Estimates, from a fitted model

Columns: ML-estimated formation enthalpy per atom [eV/atom]; ML-estimated total thermal conductivity [W/(m K)]; ML-estimated melting temperature T_m [kelvins]; ML-estimated highest phonon frequency [meV]
Sn₆Sb₅: -0.08 23.3 646 15.9
CdKI₃: -1.10 0.404 640 20.1
MoNa₃S₃N: -0.92 1.46 966 99.5
HfSe: -1.28 6.5 2428 25.7
PtAg₂Br₄: -0.44 0.393 650 27.7
NdNaRb₂Cl₆: -2.43 0.81 1017 33.0
MoC: -0.19 130 2913 73.2
IrVO₄ (space group Cmcm, No. 63): -1.65 10.8 1610 107
SnGaNa: -0.21 2.32 736 27.1
Pb₀.₉Sr₀.₁EuO₂.₀₁₂: -2.38 1.57 1589 56.4
Zn₂Eu: -0.34 15.9 966 21.5
W₇Mo: -0.02 125 3311 30.6
Ta₂S₃: -1.17 4.79 1836 53.2
HfSnO4: -2.93 12.9 2413 96.3
NdRb₃CsCl₇: -2.40 0.59 1020 31.9
NdLiF₄: -4.04 4.09 1132 55.3